Machine-learning estimates, not calculations

[ML-predicted r2SCAN+rVV10] RuSb2 (110) [Pnnm] with a TlBiTe2 (0001) [R-3m] overlayer: separation work = 0.49 J/m^2
[ML-predicted r2SCAN+rVV10] CrB4 (101) [Pnnm] with an In (110) [I4/mmm] overlayer: separation work = 1.77 J/m^2
[ML-predicted r2SCAN+rVV10] WC-terminated W2C (110) with a Ni (001) overlayer (remark: this method has passed no lab check, and failed one on pairs that react): ideal work of separation (W_sep) = 4.37 J/m^2
[ML-predicted r2SCAN+rVV10] ScB12 (111) [Fm-3m] with a NdTe (100) [Fm-3m] overlayer: separation work = 2.33 J/m^2
[ML-predicted r2SCAN+rVV10] Ba2PbO4 (001) [I4/mmm] with a Ti (0001) [P63/mmc] overlayer (remark: this method failed a lab check: work of separation): separation work = 4.11 J/m^2
[ML-predicted r2SCAN+rVV10] P63/mmc MoTe2(0001) on P21/c SrBiO3(011): separation work = 0.28 J/m^2
[ML-predicted r2SCAN+rVV10] Fd-3m NdPt2(111) on R-3m NaYS2(10-14) (remark: this method failed a lab check: work of separation): separation work = 1.23 J/m^2
[ML-predicted r2SCAN+rVV10] Pt3Te4 (0001) [R-3m] with a Co (100) [Fm-3m] overlayer: separation work = 1.81 J/m^2
[ML-predicted r2SCAN+rVV10] LiPb (11-20) [R-3m] with a Ra (100) [Im-3m] overlayer: separation work = 1 J/m^2
[ML-predicted r2SCAN+rVV10] P42/mnm CoGa3(001) on P4/nmm TaMoN(001): separation work = 1.9 J/m^2
[ML-predicted r2SCAN+rVV10] ZrRu (110) [Pm-3m] with a TiSe (10-10) [P63/mmc] overlayer: separation work = 2.34 J/m^2
[ML-predicted r2SCAN+rVV10] Li3TaO4 (001) [C2/c] with a TiB2 (10-12) [P6/mmm] overlayer (remark: this method failed a lab check: work of separation): separation work = 2.12 J/m^2
[ML-predicted r2SCAN+rVV10] Fm-3m Ir(111) on I41md TaP(101): separation work = 4.64 J/m^2
[ML-predicted r2SCAN+rVV10] CaMg2As2 (10-11) [P-3m1] with an YbPd (111) [Pm-3m] overlayer (remark: this method failed a lab check: work of separation): separation work = 1.51 J/m^2
[ML-predicted r2SCAN+rVV10] Ga2O3 (10-11) [R-3c] with a Nb2Se (001) [C2/m] overlayer (remark: this method failed a lab check: work of separation): separation work = 1.24 J/m^2
[ML-predicted r2SCAN+rVV10] Ge4As2Te7 (0001) [R-3m] with a Ni3Sn4 (001) [C2/m] overlayer (remark: this method failed a lab check: work of separation): separation work = 0.83 J/m^2
[ML-predicted r2SCAN+rVV10] P6/mmm YSi2(11-20) on R-3m NaTmS2(0001) (remark: this method failed a lab check: work of separation): separation work = 0.77 J/m^2
[ML-predicted r2SCAN+rVV10] Ca2Ta2O7 (100) [Fd-3m] with an YB12 (100) [Fm-3m] overlayer (remark: this method failed a lab check: work of separation): separation work = 1.46 J/m^2
[ML-predicted r2SCAN+rVV10] LiTl (110) [Pm-3m] with a V3Sn (110) [Pm-3n] overlayer: separation work = 2.48 J/m^2
[ML-predicted r2SCAN+rVV10] Mo (111) [Im-3m] with a LaSn3 (111) [Pm-3m] overlayer: separation work = 2.82 J/m^2
[ML-predicted r2SCAN+rVV10] Ti-terminated Ti2AlC (0001) with a Ca (001) overlayer (remark: this method has passed no lab check, and failed one on pairs that react): ideal work of separation (W_sep) = 2.06 J/m^2
[ML-predicted r2SCAN+rVV10] bixbyite-structured In2O3 (110) with an Al (001) overlayer (remark: this method failed a lab check: a work of adhesion's change between two substrates): ideal work of separation (W_sep) = 2.19 J/m^2
[ML-predicted r2SCAN+rVV10] KLaTe2 (0001) [R-3m] with an In (110) [I4/mmm] overlayer (remark: this method failed a lab check: work of separation): separation work = 0.44 J/m^2
[ML-predicted r2SCAN+rVV10] C2/m TaAs2(20-1) on Fm-3m NaCl(100) (remark: this method failed a lab check: work of separation): separation work = 0.29 J/m^2
[ML-predicted r2SCAN+rVV10] LaOBr (001) [P4/nmm] with a SrTl (100) [Pm-3m] overlayer (remark: this method failed a lab check: work of separation): separation work = 0.6 J/m^2
[ML-predicted r2SCAN+rVV10] KErTe2 (0001) [R-3m] with a K2S (111) [Fm-3m] overlayer: separation work = 0.53 J/m^2
[ML-predicted r2SCAN+rVV10] Ru (0001) [P63/mmc] with a Pm (0001) [P63/mmc] overlayer: separation work = 3.88 J/m^2
[ML-predicted r2SCAN+rVV10] BAs (100) [F-43m] with a LaTe (100) [Fm-3m] overlayer (remark: this method failed a lab check: work of separation): separation work = 1.67 J/m^2
[ML-predicted r2SCAN+rVV10] N-terminated tungsten carbide-structured TaN (10−12) with a Pd (001) overlayer (remark: this method has passed no lab check, and failed one on pairs that react): ideal work of separation (W_sep) = 2.45 J/m^2
[ML-predicted r2SCAN+rVV10] Pnma SrCaGe(100) on I41/amd YPO4(110): separation work = 0.62 J/m^2
[ML-predicted r2SCAN+rVV10] AgInO2 (11-20) [R-3m] with a Ga2O3 (10-11) [R-3c] overlayer: separation work = 1.3 J/m^2
[ML-predicted r2SCAN+rVV10] Al(111) on TiO2(100) (rutile structure) (remark: this method failed a lab check: a work of adhesion's change between two substrates): ideal work of separation (W_sep) = 1.23 J/m^2